Sr6Y2Al4O15 (space group P2/c) / ML-DFT-HSE06 / estimated bandgap 5.75 eV
Na2Ru2O7 (space group C2/m) / ML-DFT-HSE06 / estimated bandgap 2.31 eV
CrCuSiCl12 (space group C2/m) / ML-DFT-HSE06 / estimated bandgap 1.89 eV
CaGaF6 (space group P21/c) / ML-DFT-HSE06 / estimated bandgap 2.06 eV
Mg2HfIrO6 (space group Fm-3m) / ML-DFT-HSE06 / estimated bandgap 0.43 eV
NaSr4SiS4 (space group Ccce) / ML-DD-r²SCANH with spin-orbit coupling / estimated bandgap 1.95 eV
NaCe2GeCl5 (space group I4) / ML-HSE06 with spin-orbit coupling / estimated bandgap 2.61 eV
Mg2CdSe3 (space group Cc) / ML-DFT-HSE06 / estimated bandgap 2.90 eV
LaPtPO (space group P4/nmm) / ML-DFT-HSE06 / estimated bandgap 0.00 eV
CsRbTeBr4 (space group P42/n) / ML-DFT-HSE06 / estimated bandgap 3.02 eV
Lu3Cd3AsP2Se3 (space group P1) / ML-DD-r²SCANH with spin-orbit coupling / estimated bandgap 1.63 eV
CsKSnF6 (space group P312) / ML-DFT-HSE06 / estimated bandgap 7.80 eV